Estimates for ideal, clean interfaces

Within estimated r2SCAN+rVV10, ZnSe (110) (F-43m)/BaHfN2 (001) (P4/nmm) is found to have a work of separation of 0.6 J/m².
Within estimated r2SCAN+rVV10, WC (11-20) (P-6m2)/Sc5Ge3 (10-10) (P63/mcm) is found to have a work of separation of 3.7 J/m².
Within estimated r2SCAN+rVV10, Tm (10-11) (P63/mmc)/Ni3C (10-14) (R-3c) is found to have a work of separation of 4.4 J/m².
Within estimated r2SCAN+rVV10, Pt3Si (110) (C2/m)/MgSb2O6 (001) (P42/mnm) (remark: this method failed a lab check: work of separation) is found to have a work of separation of 2.4 J/m².
Within estimated r2SCAN+rVV10, LaOS (110) (Cmce)/SrMg2Bi2 (10-11) (P-3m1) is found to have a work of separation of 0.9 J/m².
Within estimated r2SCAN+rVV10, CaZnF4 (001) (I41/a)/CuBSe2 (101) (I-42d) is found to have a work of separation of 0.6 J/m².
P21/m TaSe3(001) on Fm-3m InTe(110) was studied in estimated r2SCAN+rVV10, where its work of separation equals 0.5 J/m².
Within estimated r2SCAN+rVV10, TiS2 (0001) (P-3m1)/SrZn2P2 (0001) (P-3m1) is found to have a work of separation of 0.5 J/m².
Within estimated r2SCAN+rVV10, CoSn (20-21) (P6/mmm)/CuGaS2 (103) (I-42d) (remark: this method failed a lab check: work of separation) is found to have a work of separation of 1.6 J/m².
Within estimated r2SCAN+rVV10, Cmcm TlI(001) on F-43m TmNiSb(100) is found to have a work of separation of 1 J/m².
Within estimated r2SCAN+rVV10, Co2Si (101) (Pnma)/SmRh (110) (Pm-3m) is found to have a work of separation of 3.5 J/m².
Within estimated r2SCAN+rVV10, V3S (101) (I-42m)/Te3SeO8 (001) (P-1) (remark: this method failed a lab check: work of separation) is found to have a work of separation of 3.1 J/m².
Within estimated r2SCAN+rVV10, FeCo (110) (Pm-3m)/Al (100) (Fm-3m) is found to have a work of separation of 4.1 J/m².
YNi2 (100) (Fd-3m)/AlN (10-10) (P63mc) was studied in estimated r2SCAN+rVV10 (remark: this method failed a lab check: work of separation), where its work of separation equals 2.7 J/m².
P4/mmm MnPt(110) on F-43m GaAs(110) was studied in estimated r2SCAN+rVV10 (remark: this method failed a lab check: work of separation), where its work of separation equals 2 J/m².
TaMoN (001) (P4/nmm)/Ti2GaC (0001) (P63/mmc) was studied in estimated r2SCAN+rVV10, where its work of separation equals 3.3 J/m².
Within estimated r2SCAN+rVV10, P63/mmc AuSn(0001) on Pm-3n Nb3Au(100) is found to have a work of separation of 3.4 J/m².
P-3m1 PtSe2(0001) on P63/mmc TaS2(0001) was studied in estimated r2SCAN+rVV10, where its work of separation equals 0.4 J/m².
In (110) (I4/mmm)/Y2C (10-14) (R-3m) was studied in estimated r2SCAN+rVV10, where its work of separation equals 1.8 J/m².
Within estimated r2SCAN+rVV10, V2C (010) (Pbcn)/TiSb2 (110) (I4/mcm) is found to have a work of separation of 3 J/m².
Within estimated r2SCAN+rVV10, TaB2 (10-11) (P6/mmm)/NbIr3 (100) (Pm-3m) is found to have a work of separation of 4.6 J/m².
TmMg (100) (Pm-3m)/ZrO2 (001) (P42/nmc) was studied in estimated r2SCAN+rVV10 (remark: this method failed a lab check: work of separation), where its work of separation equals 2.7 J/m².
TiIr3 (100) (Pm-3m)/NbN (10-10) (P-6m2) was studied in estimated r2SCAN+rVV10, where its work of separation equals 3.8 J/m².
Pm-3m Ba3SnO(110) on I-42d CuInS2(110) was studied in estimated r2SCAN+rVV10 (remark: this method failed a lab check: work of separation), where its work of separation equals 1.4 J/m².
Within estimated r2SCAN+rVV10, MoO2 (101) (P42/mnm)/TiSb2 (110) (I4/mcm) is found to have a work of separation of 2.1 J/m².
Within estimated r2SCAN+rVV10, Fm-3m LaH2(110) on Fm-3m Ag(110) is found to have a work of separation of 1.7 J/m².
Within estimated r2SCAN+rVV10, TiAl (101) (P4/mmm)/ZrB2 (0001) (P6/mmm) is found to have a work of separation of 5.4 J/m².
P-6m2 WC(10-10) on Pm-3m TbMg(100) was studied in estimated r2SCAN+rVV10, where its work of separation equals 3.9 J/m².
Within estimated r2SCAN+rVV10, Co (111) (Fm-3m)/SrCu2O2 (100) (I41/amd) (remark: this method failed a lab check: work of separation) is found to have a work of separation of 1.4 J/m².
Within estimated r2SCAN+rVV10, Nb (110) (Im-3m)/BaCu4S3 (021) (Cmcm) (remark: this method failed a lab check: work of separation) is found to have a work of separation of 2.7 J/m².
Within estimated r2SCAN+rVV10, P-3m1 Co2AlSi2(0001) on P42/mnm MoO2(100) is found to have a work of separation of 1.5 J/m².
Ca(001) on Ta2C(01−12) (anti-CdI2 structure) was studied in estimated r2SCAN+rVV10 (remark: this method has passed no lab check, and failed one on pairs that react), where its work of separation equals 2.1 J/m².